{"formula": "rubidium rhodium hydride (RbRhH4)", "sg": "P-1", "case": "Rb-site vacancy", "xc": "ML-r2SCAN with HSE06 band edges", "remark": "further charges may be stable", "(+/0) CTL above the VBM [eV]": 0.57}
{"formula": "InTa3O9", "sg": "Cc", "case": "O-site vacancy", "xc": "ML-DD-RSH-CAM", "remark": "further charges may be stable", "(+/0) CTL above the VBM [eV]": 4.77}